Estimates, from a fitted model

Table. ML-estimated bulk modulus B [GPa].
NaPS3: 17
NaB11H12N: 19
Tl2Sn2Te7: 22
ErGaAu2 (Fm-3m): 120
Hf2SeN: 190
LaMn0.87Ga0.13O3: 140
Pb0.48Si0.52Au: 90
ZrC0.8O0.2: 220
BaMg(SeO3)2: 47
Sr2ZnF6: 67
CsYbErGaS5: 47
Ba2GaFeO5: 100
Tb0.04W0.96B: 350
Hf3N2: 220
PrCoMg5: 49
Cs3Nd3Bi2S3Br12: 18
perovskite ErScO3: 180
Pt5F7: 78
ScCr2: 130
Ba3B2PN3: 46
YbGeAg2: 80
Er2Co12Se7: 110
Ni2Pd3 (I4/mmm): 180
Ti3Si0.73Ge0.27C2: 180
TiIO (P2_1/m): 34
ordered Al0.4In0.6As: 67
Nb0.4V0.6C: 290
Eu0.9Tb0.1Pd3Al0.48: 120
ZnH (Fm-3m): 58
Pd(SO3)2: 18
GaCsSe: 19
W2N: 380